Surrogate-model predictions

ML-estimated r2SCAN predicts that Te on the O site paired with a O vacancy carrying total charge +2 in ZrO2 (space group P21/c) (monoclinic) has a long-range migration barrier of 2.73 eV.